# Learned estimates of DFT results (not calculations)

| Formula | Functional | Remark | Schottky barrier height for electrons [eV] |
|---|---|---|---|
| Ru(10-10)/GaTe monolayer contact | ML-r2SCAN+rVV10 with HSE06 band edges | this method failed a lab check | 0.8 |
| TiN(100)/h-BN monolayer contact | ML-r2SCAN+rVV10 with HSE06 band edges | this method failed a lab check | 1.3 |
| IrO2(110)/BiOI monolayer contact | ML-r2SCAN+rVV10 with HSE06 band edges | this method failed a lab check | 0.0 |
| IrTe2/Sb2Te3 monolayer contact | ML-r2SCAN+rVV10 with HSE06 band edges | this method failed a lab check | 0.2 |
| W(111)/InSe monolayer contact | ML-r2SCAN+rVV10 with HSE06 band edges | this method failed a lab check | 1.0 |
| monolayer GaS on Cu(100) | ML-r2SCAN+rVV10 with HSE06 band edges | this method failed a lab check | 0.6 |
| monolayer InSe on Pt(111) | ML-r2SCAN+rVV10 with HSE06 band edges | this method failed a lab check | 0.7 |
| monolayer WSSe (Se side down) on Rh(111) | ML-r2SCAN+rVV10 with HSE06 band edges | this method failed a lab check | 1.1 |
| Cu(111)/WSe2 monolayer contact | ML-r2SCAN+rVV10 with HSE06 band edges | this method failed a lab check | 0.6 |
| graphite/α-In2Se3 monolayer (octahedral In down) contact | ML-r2SCAN+rVV10 with HSE06 band edges | this method failed a lab check | -0.2 |
| Mo(100)/PbI2 monolayer contact | ML-r2SCAN+rVV10 with HSE06 band edges | this method failed a lab check | 1.2 |
| Au(110)/WSi2N4 monolayer contact | ML-r2SCAN+rVV10 with HSE06 band edges | this method failed a lab check | 1.3 |